Estimates for ideal, clean interfaces

Task: estimate the surrogate r2SCAN+rVV10 result for Pt2Ge3(001) [Pnma] on top of Bi2O2Se(112) [I4/mmm] (remark: this method failed a lab check: work of separation).
Answer: work of separation 1.2 J/m²

Q: What does surrogate r2SCAN+rVV10 give for R-3m Sr2NI(11-20) on R-3m Bi2Te3(0001)?
A: The work of separation is 0.4 J/m².

Q: What does surrogate r2SCAN+rVV10 give for I4/mmm Hf3Te2(001) on I4/mmm Mn3Ga(001)?
A: The work of separation is 1.5 J/m².

Q: What does surrogate r2SCAN+rVV10 give for WC(11-20) [P-6m2] on top of AuBr(001) [P4_2/ncm] (remark: this method failed a lab check: work of separation)?
A: The work of separation is 1.1 J/m².

Q: What does surrogate r2SCAN+rVV10 give for Sr(001) bonded to TaSi2(11−21) (remark: this method has passed no lab check, and failed one on pairs that react)?
A: The work of separation is 1.6 J/m².

Task: estimate the surrogate r2SCAN+rVV10 result for ZrN(100) [Fm-3m] on top of Ag2SiS3(001) [P2_1/c] (remark: this method failed a lab check: work of separation).
Answer: work of separation 1.1 J/m²

Task: estimate the surrogate r2SCAN+rVV10 result for PtIn2(111) [Fm-3m] on top of Ca2AsI(0001) [R-3m] (remark: this method failed a lab check: work of separation).
Answer: work of separation 0.3 J/m²

Q: What does surrogate r2SCAN+rVV10 give for GeSe(001) [Pnma] on top of BN(100) [F-43m]?
A: The work of separation is 1.5 J/m².